Formula  Space group  System  Method  Remark  Result
amorphous La76Hf16Ta8 oxide  -  -  ML-r²SCAN+rVV10  a learned potential made the glass  mass density ρm 6.91 g/cc
NaGeAlO3  P63  -  ML-HSE  -  static k value 6.25
SrCr3Fe34Ru6  Pm  -  ML-r²SCAN  -  plasma energy ħω_p 2.39 eV
non-crystalline 74.2ZrO2-22Ta2O5-3.8Al2O3 (mol%)  -  -  ML-r²SCAN  a learned potential made the glass  zero-frequency dielectric constant 21.1
(Th,La)Ox-inserted amorphous SiO2/HfO2 (inserted cations: 75% Th, 25% La)  -  -  ML-r²SCAN  a learned potential made the glass; this method failed a lab check; the HfO2 is largely crystalline  ΔVT -0.457 V
Mg3MnH7  P63/mmc  -  ML-HSE  -  estimated bandgap energy 3.47 eV
Fm-3m Au(111) on R-3c LaAlO3(0001)  -  -  ML-r²SCAN+rVV10 with HSE06 band edges  this method failed a lab check  ΦBn 2.02 eV
FeCr3O6  Pna21  -  ML-PBE0  -  static k value 14.2
ScTi4C2N3  Immm  (013) surface  ML-r²SCAN  -  WF 3.10 eV
interface of GaAs1−xPx (x = 0.0625) with AlAs0.8125P0.125Sb0.0625 on a (001) GaAs substrate  -  -  ML-HSE06 with spin–orbit coupling  this method failed a lab check  valence band offset (GaAs0.9375P0.0625 relative to AlAs0.8125P0.125Sb0.0625) 0.44 eV
amorphous Al2O3/crystalline Ba3Bi interface  -  -  ML-r²SCAN  a learned potential made the glass; this method failed a lab check  effective work function 3.15 eV
interface of CdS with ZnTe on a (001) ZnTe substrate  -  -  ML-HSE06 with spin–orbit coupling  this method failed a lab check  conduction band offset (ZnTe relative to CdS) 1.27 eV
Y2TeSe2  I41md  -  ML-r²SCANh  without LO-TO splitting  ω_max(Γ) 212 cm-1
non-crystalline Sb7P24Te69  -  -  ML-r²SCAN+rVV10  a learned potential made the glass  elastic modulus (E) 20.4 GPa
Ba2InSbO6  Fm-3m  hydrogen interstitial defect (H_i), growth conditions giving the lowest defect formation energy  ML-r²SCAN with HSE06 band edges  further charges may be stable  formation energy (EF = Eg/2) 0.00 eV
B5S8  F-43m  -  ML-GGA-PBEsol  -  B0 76 GPa
CsHfVO5  Pna21  -  ML-r²SCAN+U  -  estimated bandgap energy 3.41 eV
RuRh2  Immm  -  ML-r²SCAN  -  electron-phonon resistivity at 300 K 7.8 micro-ohm cm
C7H10AgBrN2O4  P-1  -  ML-r²SCAN+rVV10  -  conduction-band effective mass 6.1 m₀
AlP0.375Sb0.625/In0.3125Ga0.6875As0.9375P0.0625 on InP(001)  -  -  ML-HSE06 with spin–orbit coupling  this method failed a lab check  valence band offset (AlP0.375Sb0.625 relative to In0.3125Ga0.6875As0.9375P0.0625) -0.04 eV
BaSrScO4  I4mm  -  ML-r²SCAN  -  shear modulus μ 47.9 GPa
YVSe3  Pnma  -  ML-r²SCAN  -  shear modulus μ 36.0 GPa
Ni(001)–MnP-type PtSi(210) interface  -  -  ML-r²SCAN+rVV10  this method failed a lab check  work of separation (WoS) 3.56 J m-2
amorphous Si68La17Sc15 oxynitride with 27% N  -  -  ML-r²SCAN  a learned potential made the glass  ΔEf -2.62 eV/atom